Surrogate-model predictions

## Nb2AlC (0001) (P63/mmc)/InGaP2 (112) (P-4m2) [zincblende (110)] interface
ML-estimated r2SCAN+rVV10 results
remark: this method failed a lab check: work of separation
interface separation energy: 3.3 J m-2

## Pm-3m Sc3InN(100) on I4/mmm Rb2CaH4(001)
ML-estimated r2SCAN+rVV10 results
remark: this method failed a lab check: work of separation
interface separation energy: 0.7 J m-2

## Cr2AlC (10-10) (P63/mmc)/Ar (100) (Fm-3m) interface
ML-estimated r2SCAN+rVV10 results
remark: this method failed a lab check: work of separation
interface separation energy: 0.2 J m-2

## TaO2 (100) (P42/mnm)/NbTe2 (20-1) (C2/m) interface
ML-estimated r2SCAN+rVV10 results
interface separation energy: 0.3 J m-2

## LiTaO3 (11-20) (R3c)/TlF3 (010) (Pnma) interface
ML-estimated r2SCAN+rVV10 results
interface separation energy: 1.9 J m-2

## Ru2Si (010) (Pnma)/AlGaN2 (100) (Pmc21) [wurtzite (11-20)] interface
ML-estimated r2SCAN+rVV10 results
remark: this method failed a lab check: work of separation
interface separation energy: 2.6 J m-2

## P6/mmm YB2(10-11) on Pm-3n Mo3Ge(100)
ML-estimated r2SCAN+rVV10 results
interface separation energy: 3.7 J m-2

## TaIr3 (110) (Pm-3m)/LaSeF (10-10) (P63/mmc) interface
ML-estimated r2SCAN+rVV10 results
remark: this method failed a lab check: work of separation
interface separation energy: 1.1 J m-2

## MoO2 (101) (P42/mnm)/Nb2GaC (0001) (P63/mmc) interface
ML-estimated r2SCAN+rVV10 results
interface separation energy: 4.1 J m-2

## P-6m2 TaN(10-11) on F-43m LiZnN(110)
ML-estimated r2SCAN+rVV10 results
remark: this method failed a lab check: work of separation
interface separation energy: 3.5 J m-2

## TaAs (001) (I41md)/InOF (101) (Fddd) interface
ML-estimated r2SCAN+rVV10 results
remark: this method failed a lab check: work of separation
interface separation energy: 3.1 J m-2

## LaH2 (111) (Fm-3m)/Zr5Si3 (0001) (P63/mcm) interface
ML-estimated r2SCAN+rVV10 results
interface separation energy: 1.9 J m-2

## Cu3Au(111) on N-ended Ti3AlN(001) (antiperovskite structure)
ML-estimated r2SCAN+rVV10 results
remark: this method has passed no lab check, and failed one on pairs that react
work of interfacial separation per unit area: 2.7 J m-2

## Ru5Si3 (010) (Pbam)/GaGeTe (0001) (R-3m) interface
ML-estimated r2SCAN+rVV10 results
remark: this method failed a lab check: work of separation
interface separation energy: 0.9 J m-2

## ScPt3 (100) (Pm-3m)/Nb4O5 (100) (P42/nmc) interface
ML-estimated r2SCAN+rVV10 results
interface separation energy: 4 J m-2

## RbErO2 (0001) (R-3m)/AlInAs2 (112) (P-4m2) [zincblende (110)] interface
ML-estimated r2SCAN+rVV10 results
interface separation energy: 0.3 J m-2

## ScPt (111) (Pm-3m)/CuAl (001) (C2/m) interface
ML-estimated r2SCAN+rVV10 results
interface separation energy: 3.1 J m-2

## CaMg2As2 (10-11) (P-3m1)/Cu2HgSiSe4 (010) (Pmn21) interface
ML-estimated r2SCAN+rVV10 results
interface separation energy: 0.5 J m-2

## MoN (11-20) (P63mc)/Yb (111) (Fm-3m) interface
ML-estimated r2SCAN+rVV10 results
interface separation energy: 2.7 J m-2

## P-3m1 Sc2C(01-11) on R-3m BaGeF6(11-20)
ML-estimated r2SCAN+rVV10 results
remark: this method failed a lab check: work of separation
interface separation energy: 1.6 J m-2

## P6/mmm YGa2(0001) on I4/mmm La2BiO2(101)
ML-estimated r2SCAN+rVV10 results
interface separation energy: 2.1 J m-2

## Pt3Ge (112) (I4/mcm)/CdTe (110) (F-43m) interface
ML-estimated r2SCAN+rVV10 results
remark: this method failed a lab check: work of separation
interface separation energy: 1.3 J m-2

## R-3m KBiS2(11-20) on P63mc CdBr2(0001) [4H polytype]
ML-estimated r2SCAN+rVV10 results
interface separation energy: 0.3 J m-2

## Ir (100) (Fm-3m)/TaN (11-20) (P-62m) interface
ML-estimated r2SCAN+rVV10 results
interface separation energy: 3.3 J m-2